Machine-learning estimates, not calculations

At the ML-r2SCAN+rVV10 level, Pmmn Ag3Sn(100) on F-43m NiMnSb(110) shows a work of interfacial separation of 1.8 J/m2.
At the ML-r2SCAN+rVV10 level, hexagonal ScB2(10-11) on a tetragonal InGaSb2(100) [zincblende (110)] substrate (remark: this method failed a lab check: work of separation) shows a work of interfacial separation of 1.6 J/m2.
At the ML-r2SCAN+rVV10 level, cubic VH2(110) on a cubic Ag(100) substrate shows a work of interfacial separation of 1.9 J/m2.
According to ML-r2SCAN+rVV10, Nb(110) in contact with CaSnO3(001) (remark: this method failed a lab check: a work of adhesion's change between two substrates) has a work of separation (WoS) of 3.8 J/m2.
At the ML-r2SCAN+rVV10 level, orthorhombic ZrSi2(001) on an orthorhombic PtGe(011) substrate shows a work of interfacial separation of 2 J/m2.
According to ML-r2SCAN+rVV10, cubic Mo3Ge(111) on a cubic Pt(111) substrate has a work of interfacial separation of 4.9 J/m2.
According to ML-r2SCAN+rVV10, hexagonal TaGe2(0001) on a tetragonal Cu2HgSiTe4(001) substrate (remark: this method failed a lab check: work of separation) has a work of interfacial separation of 1.2 J/m2.
At the ML-r2SCAN+rVV10 level, cubic Cu(100) on a tetragonal SrGa4(101) substrate shows a work of interfacial separation of 2.5 J/m2.
According to ML-r2SCAN+rVV10, Cmcm CrB(010) on Pm-3m BaNbO3(100) has a work of interfacial separation of 5.3 J/m2.
At the ML-r2SCAN+rVV10 level, orthorhombic Ba2ZnAs2(110) on a tetragonal AgLaOS(102) substrate shows a work of interfacial separation of 0.7 J/m2.
At the ML-r2SCAN+rVV10 level, cubic ScPtSb(100) on a cubic CaO(100) substrate shows a work of interfacial separation of 0.7 J/m2.
At the ML-r2SCAN+rVV10 level, orthorhombic HfGe2(001) on a hexagonal YSi2(11-20) substrate shows a work of interfacial separation of 1.6 J/m2.